Calculated results with some random noise added

Compound & Symmetry & Case & Theory & Remark & Result \\
\hline
monoclinic InGaZnO4 & P2/m & O_i-Sn_Ga, an ordered alloy & approximate DFT-HSE06 & - & binding energy (positive if they attract) (Sn_Ga(+1) + O_i(-2) → Sn_Ga–O_i(-1)) 1.05 eV \\
cubic Sc2O3 & - & N_O-Mg_Sc & approximate DFT-HSE06 & - & transition level above valence band (-1/-2) 3.14 eV \\
orthorhombic Si2N2O & Cmc2_1 & H_i-H_i & approximate DFT-HSE06 & the host may rearrange around H_i–H_i(-2) & binding energy (positive if they attract) (H_i(-1) + H_i(-1) → H_i–H_i(-2)) -0.14 eV \\
c-Si & - & Sn_Si-Se_Si & approximate DFT-HSE06 & - & binding energy (positive if they attract) (Se_Si(+1) + Sn_Si(0) → Se_Si–Sn_Si(+1)) 0.14 eV \\